Surrogate-model predictions

* alpha-aluminium oxide in R-3c, Sb–Zr defect pair (Sb_Al–Zr_Al): surrogate hybrid DFT (HSE06) (remark: shallow levels aren't counted) (1−/0) acceptor level above the valence band 6.29 eV
* hafnium orthosilicate (HfSiO4) in I4_1/amd, F–Na defect pair (F_O–Na_Hf): ML-estimated hybrid DFT (HSE06) (remark: shallow levels aren't counted) (2−/0) transition level above the valence band 1.35 eV
* wurtzite aluminium nitride, La–Li defect pair (La_Al–Li_Al): ML-hybrid DFT (HSE06) (remark: shallow levels aren't counted) (1+/2+) double donor level above the valence band 0.07 eV
* cuprite (dicopper oxide), As–Ge defect pair (As_Cu–Ge_Cu): surrogate hybrid DFT (HSE06) (remark: shallow levels aren't counted) (1−/0) acceptor level above the valence band 1.88 eV
* HfO2 in Pca21, C on O's site next to Mo on Hf's site: surrogate hybrid DFT (HSE06) (remark: shallow levels aren't counted) (2−/1−) double acceptor level above the valence band 4.34 eV
* cubic gallium(III) arsenide, As–Ti defect pair (As_Ga–Ti_Ga): ML-hybrid DFT (HSE06) (remark: shallow levels aren't counted) (0/1+) donor level above the valence band 0.85 eV
* 3C-SiC in F-43m, Cl on C's site next to Co on C's site: estimated hybrid DFT (HSE06) (remark: shallow levels aren't counted) (3+/4+) transition level above the valence band 0.04 eV
* periclase (magnesia), Be–Li defect pair (Be_Mg–Li_i): estimated hybrid DFT (HSE06) (remark: shallow levels aren't counted) (1−/0) acceptor level above the valence band 6.42 eV
* zinc-blende boron arsenide, defect pair of a Br atom occupying an As lattice site and a Mg atom occupying a B lattice site: surrogate hybrid DFT (HSE06) (remark: shallow levels aren't counted) (1−/0) acceptor level above the valence band 1.7 eV
* zinc-blende gallium(III) antimonide in F-43m, F–vacancy defect pair (F_Sb–V_Ga): ML-predicted hybrid DFT (HSE06) (remark: shallow levels aren't counted) (1−/0) acceptor level above the valence band 0.14 eV
* cubic diamond (carbon), B–Mn defect pair (B_C–Mn_i): estimated hybrid DFT (HSE06) (remark: shallow levels aren't counted) (0/1+) donor level above the valence band 3.14 eV
* baddeleyite (zirconium oxide), In–N defect pair (In_Zr–N_i): estimated hybrid DFT (HSE06) (remark: shallow levels aren't counted) (1+/2+) double donor level above the valence band 1.33 eV
* sinoite (disilicon dinitride oxide), vacancy–vacancy defect pair (V_N–V_O): ML-predicted hybrid DFT (HSE06) (remark: shallow levels aren't counted) (0/1+) donor level above the valence band 2.77 eV
* rhombohedral LaAlO3 in R-3c, Ge on La's site next to Mg on Al's site: ML-hybrid DFT (HSE06) (remark: shallow levels aren't counted) (1+/2+) double donor level above the valence band 0.3 eV
* zinc-blende GaP in F-43m, Ge on Ga's site next to a vacancy of P: ML-estimated hybrid DFT (HSE06) (remark: shallow levels aren't counted) (2−/1−) double acceptor level above the valence band 1.71 eV
* diamond-cubic germanium in Fd-3m, Ti–C defect pair (Ti_Ge–C_i): ML-predicted hybrid DFT (HSE06) (remark: shallow levels aren't counted) (0/1+) donor level above the valence band 0.14 eV